Calculated results with some random noise added

ferroelectric orthorhombic hafnium oxide, V_{Hf} defect; approximate HSE06 (remark: the host may rearrange around v_Hf(-1); v_Hf can rearrange into a lower defect); transition level above valence band (-1/-2) 1.58 eV
InP (F-43m), Ti migration by the interstitial mechanism, zinc-blende, charge +2, unpaired electrons: 2; approximate r2SCAN; migration barrier (in all three dimensions) 1.09 eV